Neither calculated nor measured, every value below is a machine-learned model's estimate of what the named method would find. Some random noise has been added.

The predicted relaxed work of separation (impurity left on the energetically preferred surface) for the Sn(100)/B-ended ScB2(11-21) (aluminium diboride structure) boundary decorated with 7.6e14 B atoms per square centimetre (remark: this method has passed no lab check, and failed one on pairs that react), using ML-estimated r2SCAN+rVV10, is 1.2 J/m².
For the impurity-modified work of separation of the interface between Cu(111) and BaO-ended cubic perovskite-type BaZrO3(001) containing an amount of Al equivalent to 0.10 ML (remark: not checked against measurements), ML-estimated r2SCAN yields 1.3 J/m2.
With exchange and correlation described by ML-estimated r2SCAN, the relaxed work of adhesion for In(101) on Mo-ended cubic perovskite-type SrMoO3(001) with 6.4 O atoms per square nanometre where the two meet (remark: not checked against measurements) is 0.69 J/m2.
ML-estimated r2SCAN+rVV10 | Mo(110) on B-ended aluminium diboride-type TiB2(0001) with 11.1 Al atoms per square nanometre between them (remark: this method has passed no lab check, and failed one on pairs that react) | relaxed work of separation (cost per unit area of detaching the film, with the impurity on the more favourable face) | about 4.3 J/m²
For a film of CoAl(110) on TiO2(101) (rutile structure) with a sheet density of 9.0e14 B atoms per cm² at the interface (remark: not checked against measurements), the ML-estimated r2SCAN work of separation (relaxed, with the impurity staying on whichever surface gives the lower energy) is 1.7 J/m².
For Ga(010)/ZrO2(110) (polar orthorhombic hafnia structure) with 5.4e14 atoms/cm² of S between film and substrate (remark: not checked against measurements), ML-estimated r2SCAN gives the relaxed work of adhesion as about 0.7 J/m2.
For the Cr(110)/Ti-ended Mn5Si3-type Ti5Si3(0001) stack with Si at a dose of 1.0e15 cm^-2 between the layers (remark: not checked against measurements), ML-estimated r2SCAN gives the interfacial work of separation as about 4.2 J/m².
Going by ML-estimated r2SCAN, the relaxed film-substrate work of separation for the Li(110)-on-ZnO(10-10) (wurtzite structure) interface carrying B at 0.58 monolayer coverage (remark: not checked against measurements) should be about 1.4 J/m2.
Within the ML-estimated r2SCAN+rVV10 approximation, the work of separation after relaxation for the Ru(0001)/O-ended PdCoO2(0001) (delafossite structure) junction incorporating 0.29 ML of B (remark: this method has passed no lab check, and failed one on pairs that react) takes the value 3.7 J/m2.
